ML-r2SCAN meta-GGA predicts that Zn in dilute solid solution in cubic platinum (Pt) [Fm-3m, cubic] has an enthalpy of solution from the pure element of -1.56 eV.
ML-r2SCAN meta-GGA gives Cu in dilute solid solution in cubic iridium (Ir) [Fm-3m, cubic] an enthalpy of solution from the pure element of 0.48 eV.
ML-r2SCAN meta-GGA predicts that Ba in dilute solid solution in tetragonal tin (Sn) [I41/amd, tetragonal] has an enthalpy of solution from the pure element of -1.16 eV.
ML-r2SCAN meta-GGA gives Sb in dilute solid solution in face-centered cubic silver an enthalpy of solution from the pure element of 0.23 eV.